Neural-network predictions (not calculations)

Within ML-DFT-r2SCAN, filled skutterudite CeOs4Sb12 is found to have an elastic constant (C44) of 54.8 GPa.

Sr3Zn2In3 in P-62m was studied in ML-DFT-r2SCAN, where its elastic constant (C44) equals 29.0 GPa.

Ba8ScMg2 in Imm2 was studied in ML-DFT-r2SCAN, where its elastic constant (C44) equals 5.8 GPa.

CBe2 in P6_3/mmc was studied in ML-DFT-r2SCAN, where its elastic constant (C44) equals 173.8 GPa.

MnRu5Al6 in Immm was studied in ML-DFT-r2SCAN, where its elastic constant (C44) equals 134.8 GPa.

Sc3Ga5As3Pt4 in Pmm2 was studied in ML-DFT-r2SCAN, where its elastic constant (C44) equals 45.2 GPa.

PrScSe3 in R3m was studied in ML-r2SCAN+rVV10 and r2SCAN, where its elastic constant (C44) equals 26.6 GPa.

Within ML-r2SCAN+rVV10, MnB2TeS3 in P1 is found to have an elastic constant (C44) of 39.2 GPa.

Within ML-DFT-r2SCAN, Mg4Pt2MnAu in R-3m is found to have an elastic constant (C44) of 36.8 GPa.

Within ML-r2SCAN+U, MnNi4O8 in R-3m is found to have an elastic constant (C44) of 54.2 GPa.

YCu6Ga2 in P4/mmm was studied in ML-DFT-r2SCAN, where its elastic constant (C44) equals 66.0 GPa.

Li6MgMn9F29 in C222 was studied in ML-r2SCAN+U, where its elastic constant (C44) equals 25.9 GPa.